Estimated by a model fitted to DFT

| Crystal | Space group | Case | Theory | Remark | Result |
|---|---|---|---|---|---|
| c-BAs | - | Cl_{As}-W_{B} pair | estimated DFT-HSE06 | - | pair binding energy (isolated defects minus complex) for (Cl_{As}–W_{B}) (q = -1) formed from Cl_{As} (q = 0) + W_{B} (q = 0) + e⁻ 1.56 eV |
| bixbyite In2O3 | Ia-3 | Al on In's site next to Mo on In's site | surrogate DFT-HSE06 | shallow levels aren't counted | double donor level (+/2+) above Ev 2.43 eV |
| monoclinic HfO2 | - | Hf_{O}-Ti_{Hf} pair | ML-DFT-HSE06 | shallow levels aren't counted | triple acceptor level (3−/2−) above Ev 5.61 eV |
| β-Ga2O3 | - | As_{O}-O_{i} pair | estimated DFT-HSE06 | - | pair binding energy (isolated defects minus complex) for (As_{O}–O_{i}) (q = +1) formed from As_{O} (q = +1) + O_{i} (q = 0) 1.92 eV |
| MgO | Fm-3m | As_{O}-Cu_{Mg} pair | ML-estimated DFT-HSE06 | - | pair binding energy (isolated defects minus complex) for neutral pair from neutral constituents 1.44 eV |
| α-quartz SiO2 | P3221 | Be_{Si}-V_{O} pair | ML-predicted DFT-HSE06 | - | pair binding energy (isolated defects minus complex) for (Be_{Si}–V_{O}) (q = +1) formed from Be_{Si} (q = -1) + V_{O} (q = +2) 4.19 eV |
| diamond cubic Si | - | O_{Si}-Cl_{i} pair | ML-estimated DFT-HSE06 | - | pair binding energy (isolated defects minus complex) for neutral pair from neutral constituents 2.49 eV |
| wurtzite AlN | - | Pd diffusing interstitially, q = +2 | ML-predicted DFT-r2SCAN | - | migration barrier 1.51 eV |